{"formula": "In0.5Ga0.5As0.5Sb0.5/Zn0.875Cd0.125S0.25Se0.75 on ZnSe(001)", "xc": "ML-HSE06+SOC", "remark": "this method failed a lab check", "hole barrier from the first layer into the second [eV]": 1.78}
{"formula": "Zn0.3125Cd0.25Mg0.4375Se/InP0.6875As0.3125 heterostructure, coherently strained to (001)-oriented InP", "xc": "ML-HSE06+SOC", "remark": "this method failed a lab check", "hole barrier from the first layer into the second [eV]": -0.96}
{"formula": "GaP0.625As0.375/AlP0.6875As0.3125 heterostructure, coherently strained to (001)-oriented GaP", "xc": "ML-HSE06+SOC", "remark": "this method failed a lab check", "hole barrier from the first layer into the second [eV]": 0.64}
{"formula": "GaSb0.3125As0.6875/AlAs heterostructure, coherently strained to (001)-oriented In0.175Ga0.825As", "xc": "ML-HSE06+SOC", "remark": "this method failed a lab check", "hole barrier from the first layer into the second [eV]": 0.96}
{"formula": "Ga0.9375In0.0625N/Mg0.375Cd0.1875Zn0.4375O heterostructure, coherently strained to (10−10)-oriented AlN", "xc": "ML-HSE06+SOC", "remark": "this method failed a lab check", "hole barrier from the first layer into the second [eV]": 0.31}
{"formula": "Si0.125Ge0.875/Si0.53125Ge0.46875 on Si(001)", "xc": "ML-HSE06+SOC", "remark": "this method failed a lab check", "hole barrier from the first layer into the second [eV]": 0.44}
{"formula": "AlAs0.5P0.5/GaAs0.125P0.875 on AlAs(001)", "xc": "ML-HSE06+SOC", "remark": "this method failed a lab check", "hole barrier from the first layer into the second [eV]": -0.50}
{"formula": "Al0.1875In0.8125P/CdSe0.5S0.5 heterostructure, coherently strained to (001)-oriented GaAs", "xc": "ML-HSE06+SOC", "remark": "this method failed a lab check", "hole barrier from the first layer into the second [eV]": 0.44}